Neural-network predictions (not calculations)

formula	symmetry	system	theory	remark	result
Hf2Al12Zn4Fe4Cu5	I4/m, #87	neutral iron-site vacancy (V_Fe), iron-rich environment	ML-PBEsol	-	defect formation energy 1.33 eV
SrS3	P-42_1m, #113	hydrogen at an interstitial site (H_i)	ML-r²SCAN with HSE06 band edges	further charges may be stable	(0/-) CTL above the VBM 1.22 eV
C20H30N4O10	P-1, #2	-	ML-r²SCAN+rVV10	without LO-TO splitting	ω_max(Γ) 3391 1/cm
Ca15Be3Sb2P28	P-1, #2	-	ML-HSE06	-	estimated bandgap 1.58 eV
(010)-oriented GeMoO5 surface	Cc, #9	-	ML-r²SCAN+rVV10	-	surface formation energy 0.93 J/m^2
Gd4NiSi3O13	P6_3, #173	manganese atom occupying a gadolinium lattice site (Mn_Gd), at the chemical potential limit most favorable to the defect	ML-r²SCAN with HSE06 band edges	further charges may be stable	defect formation energy with EF halfway between the VBM and CBM 0.95 eV
KLiGeF6	P312, #149	-	ML-HSE06	-	estimated bandgap 8.92 eV
CsCl-type HoMg(110) on top of cubic CuBr(110)	-	-	ML-r²SCAN+rVV10	this method failed a lab check	interface separation energy 2.05 J/m^2
Al4Pt5Sn6	R3m, #160	-	ML-r2SCAN	-	ωp 5.44 eV
BaCaMgSbAs	Cmc2_1, #36	-	ML-HSE06	-	high-frequency dielectric constant ε∞ 8.4
Ti4Mn4Bi2P2O21	P-1, #2	-	ML-r²SCAN+U	-	shear modulus 57 GPa
Na in Mo at 500 K	-	-	ML-r2SCAN	-	grain boundary segregation free energy -1.19 eV